Machine-learning estimates, not calculations

With ML-estimated HSE06, we obtain for a single Re atom replacing Ga in the first coordination shell of a single K atom replacing Ga in wurtzite GaN (P63mc) a binding energy (positive if they attract) (between neutral defects) of 3.85 eV.
Calculations on Hf on the Be sublattice in the first coordination shell of the Te-on-O substitution in bromellite (BeO) with ML-estimated HSE06 (remark: shallow levels aren't counted) yield a transition level above valence band (0/-2) of 8.51 eV.
With ML-predicted HSE06, we obtain for Hf on Sc's site next to Sb on Sc's site in bixbyite Sc2O3 a complex binding energy, Hf_Sc(-1) + Sb_Sc(-2) → Hf_Sc–Sb_Sc(-3) of 0.34 eV.
With ML-predicted HSE06, we obtain for Cu substituting for La paired with a Ni_i interstitial in hexagonal La2O3 (P-3m1) (remark: shallow levels aren't counted) a ε(+3/+2) above the valence band maximum of 0.78 eV.
With ML-estimated r2SCAN, we obtain for vacancy-assisted Cl on N sites (with V_N) in the +3 charge state in bulk hexagonal BN a migration enthalpy of 5.52 eV.
With surrogate r2SCAN, we obtain for Co interstitial, q = 0 in zinc-blende GaAs a migration energy of 0.34 eV.
With estimated HSE06, we obtain for Cl at a site normally held by C with La at a site normally held by C as its nearest neighbour in 4H-SiC (remark: shallow levels aren't counted) a transition level above valence band (+3/+2) of 0.93 eV.
With ML-r2SCAN, we obtain for Se on As moving with a neighbouring V_As in the -2 charge state in InGaAs2 (P-4m2) (ordered zinc-blende) an energy barrier for diffusion (excluding formation) of 2.74 eV.
With ML-HSE06, we obtain for an extra O atom between lattice sites directly beside the Na_i defect in orthorhombic Si2N2O a binding energy for E_F pinned at the conduction band's bottom of -0.15 eV.
With ML-estimated HSE06, we obtain for a complex of a Na atom occupying a Sn site and substitutional Zn on the Sn sublattice in rutile SnO2 (P42/mnm) a binding energy for E_F pinned at mid-gap of 0.82 eV.
With estimated HSE06, we obtain for a complex of La replacing a Ti atom and W in place of one Sr atom in tetragonal SrTiO3 an energy released by the reaction La_Ti(-1) + W_Sr(+4) → La_Ti–W_Sr(+3) of 0.47 eV.
With estimated HSE06, we obtain for the 1NN complex of interstitial F with substitutional S on the O site in α-quartz SiO2 (P3221) (remark: shallow levels aren't counted) an energy of the +1/0 transition above the valence band top of 2.8 eV.
With ML-HSE06, we obtain for the nearest-neighbour pair of Mo substituting for Ga and one Ag atom in place of a host Ga atom in β-Ga2O3 (remark: shallow levels aren't counted) an energy of the -1/-2 transition below the conduction band bottom of 0.22 eV.
With estimated HSE06, we obtain for the Cr interstitial and Si occupying one Al site on neighbouring sites in α-Al2O3 a binding energy (positive if they attract) (between neutral defects) of 1.83 eV.
With ML-estimated r2SCAN, we obtain for Cd on interstitial sites, q = +2 in SiGe, ordered as zinc blende (the real alloy is random) a migration barrier of 0.58 eV.
Calculations on vacancy-mediated S_Ni (V_Ni partner) in fluorite-type NiSi2 with surrogate r2SCAN yield a hopping barrier for long-range diffusion of 2.81 eV.
Calculations on Sn occupying one In site and interstitial N on neighbouring sites in bixbyite In2O3 with ML-HSE06 (remark: shallow levels aren't counted) yield a +1/0 ionization level above the VBM of 1.76 eV.
Calculations on La on Al's site next to Ta on Al's site in wurtzite AlN with ML-HSE06 yield a complex binding energy with E_F at the conduction band's bottom of 0.6 eV.
Calculations on a nearest-neighbor pair of a Cl_i interstitial and Ga at a C site in diamond with estimated HSE06 (remark: shallow levels aren't counted) yield a ε(+1/0) measured down from the conduction band edge of 4.77 eV.
Calculations on the Sn_Si-Mn_i pair in beta-Si3N4 with ML-estimated HSE06 yield a binding energy of the complex formed via Sn_Si(0) + Mn_i(0) → Sn_Si–Mn_i(0) of 0.59 eV.
Calculations on one Y atom in place of a host Zn atom paired with a single Ta atom replacing Zn at nearest-neighbour distance in zinc-blende ZnS with surrogate HSE06 (remark: shallow levels aren't counted) yield a thermodynamic +2/+1 level above the valence band of 2.41 eV.
With ML-predicted HSE06, we obtain for the Cr_Si substitutional defect adjacent to the Cl_i defect in silicon (remark: shallow levels aren't counted) a ε(+1/0) referenced to the valence band edge of 1.08 eV.
With estimated r2SCAN, we obtain for Ta on interstitial sites, q = 0 in hafnon, HfSiO4 a migration enthalpy of 0.73 eV.
Calculations on interstitial Li next to interstitial N in baddeleyite-type HfO2 with ML-HSE06 yield a fixed-charge binding energy (q = +2) of 0.04 eV.
With estimated HSE06, we obtain for Al substituting for Zr paired with the P-on-Zr substitution at nearest-neighbour distance in HfZrO4 (Pc) (an ordered alloy) (remark: shallow levels aren't counted) a position of the 0/-2 level above the VBM of 4.5 eV.
With ML-estimated HSE06, we obtain for substitutional Se on the O site adjacent to the Fe_Zn substitutional defect in wurtzite ZnO (P63mc) a binding energy of the complex formed via Fe_Zn(+1) + Se_O(+1) → Fe_Zn–Se_O(+2) of 0.29 eV.
Calculations on S on P's site next to Se on P's site in zinc-blende GaP with ML-estimated HSE06 yield a pair binding energy for a Fermi level at mid-gap of -0.34 eV.
Calculations on substitutional S on the As site adjacent to the Na_i defect in zinc-blende AlAs (F-43m) with estimated HSE06 yield a complex binding energy with E_F at mid-gap of -0.46 eV.
Calculations on the 0 state of Zr_Ca with a neighbouring V_Ca in CaF2 (Fm-3m) (fluorite-type) with ML-estimated HSE06 yield a hopping barrier for long-range diffusion of 2.66 eV.
Calculations on Sb on the In sublattice adjacent to substitutional Sn on the Ga site in crystalline InGaZnO4, with Ga and Zn ordered in rows with ML-predicted HSE06 yield a binding energy for all-neutral constituents of -0.62 eV.
Calculations on a nearest-neighbor pair of a sulfur atom occupying an oxygen site and magnesium at a titanium site in rutile TiO2 with ML-predicted HSE06 (remark: shallow levels aren't counted) yield a (+2/0) level measured from the valence band maximum of 1.48 eV.
Calculations on Y on the La sublattice with the P_La substitutional defect as its nearest neighbour in rhombohedral LaAlO3 (R-3c) with ML-estimated HSE06 yield a binding energy associated with P_La(-3) + Y_La(0) → P_La–Y_La(-3) of 0.15 eV.